Machine-learning estimates, not calculations

| Crystal | System | Method | E<sub>b</sub> (energy released on pairing) for (Cu<sub>Hf</sub>–Co<sub>i</sub>) (q = +1) formed from Cu<sub>Hf</sub> (q = -1) + Co<sub>i</sub> (q = +2) [eV] |
|---|---|---|---|
| baddeleyite-type HfO<sub>2</sub> | cobalt–copper defect pair (Co<sub>i</sub>–Cu<sub>Hf</sub>) | surrogate HSE06 | 2.13 |